Estimated by a model fitted to DFT

## NiAl(110)–X1 oxyorthosilicate-type La2SiO5(100) interface
estimated r2SCAN+rVV10 results
remark: this method failed a lab check: a work of adhesion's change between two substrates
interfacial work of separation: 0.96 J/m²

## cubic PtSn2(110)/body-centered cubic V(110) junction
estimated r2SCAN+rVV10 results
interfacial work of separation: 3.1 J/m²

## rhombohedral Y2C(10-14)/hexagonal Ho(10-10) junction
estimated r2SCAN+rVV10 results
interfacial work of separation: 1.86 J/m²

## cubic SrMg(100)/cubic CoAl(100) junction
estimated r2SCAN+rVV10 results
interfacial work of separation: 3.21 J/m²

## cubic CdSe(100)/zircon-type ZrSiO4(110) junction
estimated r2SCAN+rVV10 results
interfacial work of separation: 0.37 J/m²

## Zn(0001)–SiO2(0001) (quartz type) interface
estimated r2SCAN+rVV10 results
remark: this method failed a lab check: a work of adhesion's change between two substrates
interfacial work of separation: 0.21 J/m²

## F-43m GaSb(111)A on P63/mmc MnTe(0001)
estimated r2SCAN+rVV10 results
interfacial work of separation: 1.06 J/m²

## tetragonal TiAl3(112)/monoclinic TaSb2(001) junction
estimated r2SCAN+rVV10 results
interfacial work of separation: 3.1 J/m²

## hexagonal Nb4AlC3(0001)/orthorhombic Ta5B6(010) junction
estimated r2SCAN+rVV10 results
interfacial work of separation: 5.98 J/m²

## monoclinic Pd5B2(201)/cubic HfO2(110) junction
estimated r2SCAN+rVV10 results
remark: this method failed a lab check: work of separation
interfacial work of separation: 1.49 J/m²

## body-centered cubic Mo(110)/cubic YNiBi(110) junction
estimated r2SCAN+rVV10 results
remark: this method failed a lab check: work of separation
interfacial work of separation: 3.19 J/m²

## hexagonal NbSi2(0001)/hexagonal TiB2(0001) junction
estimated r2SCAN+rVV10 results
interfacial work of separation: 5.28 J/m²